Machine-learning estimates, not calculations

estimated r2SCAN+rVV10 predicts that tetragonal Pd4Se (100) deposited on tetragonal IrO2 (101) has a work per unit area to separate the interface into two free surfaces of 2.2 J/m^2.
estimated r2SCAN+rVV10 gives rhombohedral RbLuS2 (10-14) deposited on tetragonal AgInSe2 (110) a work per unit area to separate the interface into two free surfaces of 0.5 J/m^2.
estimated r2SCAN+rVV10 gives monoclinic NbAs2 (001) deposited on tetragonal Ga2AsP (112) [zincblende (110)] (remark: this method failed a lab check: work of separation) a work per unit area to separate the interface into two free surfaces of 1.8 J/m^2.
estimated r2SCAN+rVV10 predicts that cubic HoRh (110) deposited on tetragonal Ti5Si4 (101) has a work per unit area to separate the interface into two free surfaces of 3.1 J/m^2.
estimated r2SCAN+rVV10 gives cubic VN (100) deposited on cubic TaN (100) a work per unit area to separate the interface into two free surfaces of 1.9 J/m^2.
estimated r2SCAN+rVV10 predicts that hexagonal FeSn (0001) deposited on cubic AgI (111)B (remark: this method failed a lab check: work of separation) has a work per unit area to separate the interface into two free surfaces of 1.2 J/m^2.
estimated r2SCAN+rVV10 predicts that monoclinic Pt3Si (110) deposited on orthorhombic KAs (001) (remark: this method failed a lab check: work of separation) has a work per unit area to separate the interface into two free surfaces of 0.9 J/m^2.
estimated r2SCAN+rVV10 predicts that orthorhombic Co2Si (100) deposited on hexagonal Cr2AlC (0001) has a work per unit area to separate the interface into two free surfaces of 5.2 J/m^2.
estimated r2SCAN+rVV10 gives hexagonal LaZn5 (0001) deposited on tetragonal In (001) a work per unit area to separate the interface into two free surfaces of 1.8 J/m^2.
estimated r2SCAN+rVV10 predicts that rhombohedral LaCuO3 (01-12) deposited on cubic Si (100) (remark: this method failed a lab check: work of separation) has a work per unit area to separate the interface into two free surfaces of 5.9 J/m^2.
estimated r2SCAN+rVV10 gives tetragonal TiSb2 (112) deposited on tetragonal CuAu (110) a work per unit area to separate the interface into two free surfaces of 1.9 J/m^2.
estimated r2SCAN+rVV10 predicts that cubic HfIr3 (100) deposited on tetragonal MgAs4 (101) (remark: this method failed a lab check: work of separation) has a work per unit area to separate the interface into two free surfaces of 3.2 J/m^2.
estimated r2SCAN+rVV10 gives cubic BP (110) deposited on tetragonal SnO2 (100) a work per unit area to separate the interface into two free surfaces of 3.6 J/m^2.
estimated r2SCAN+rVV10 predicts that tetragonal PaAs2 (001) deposited on cubic ScNiBi (110) (remark: this method failed a lab check: work of separation) has a work per unit area to separate the interface into two free surfaces of 1.4 J/m^2.
estimated r2SCAN+rVV10 predicts that Fm-3m CaO(100) on Fm-3m KF(100) has a work per unit area to separate the interface into two free surfaces of 0.3 J/m^2.
estimated r2SCAN+rVV10 predicts that orthorhombic Cu3Ge (001) deposited on orthorhombic Cu3Al (021) has a work per unit area to separate the interface into two free surfaces of 3.1 J/m^2.
estimated r2SCAN+rVV10 predicts that cubic InP (110) deposited on monoclinic BaBiO3 (111) has a work per unit area to separate the interface into two free surfaces of 1.7 J/m^2.
estimated r2SCAN+rVV10 gives P63/mmc Ti2InN(0001) on Fm-3m K2Te(111) (remark: this method failed a lab check: work of separation) a work per unit area to separate the interface into two free surfaces of 0.7 J/m^2.
estimated r2SCAN+rVV10 gives C2/m CuAl(001) on Pm-3m SrTl(111) a work per unit area to separate the interface into two free surfaces of 1.9 J/m^2.
estimated r2SCAN+rVV10 gives cubic TiN (100) deposited on cubic LaPb3 (100) a work per unit area to separate the interface into two free surfaces of 1.2 J/m^2.
estimated r2SCAN+rVV10 gives tetragonal BaWO4 (001) deposited on rhombohedral CaSnO3 (10-14) a work per unit area to separate the interface into two free surfaces of 1.1 J/m^2.
estimated r2SCAN+rVV10 gives I-42d AgGaS2(110) on I4/mmm Ba2HfS4(110) a work per unit area to separate the interface into two free surfaces of 0.5 J/m^2.
estimated r2SCAN+rVV10 predicts that hexagonal LaGa2 (10-12) deposited on tetragonal AuI (001) (remark: this method failed a lab check: work of separation) has a work per unit area to separate the interface into two free surfaces of 1.4 J/m^2.
estimated r2SCAN+rVV10 predicts that hexagonal Si3N4 (0001) deposited on trigonal Sm2O2S (0001) has a work per unit area to separate the interface into two free surfaces of 3.2 J/m^2.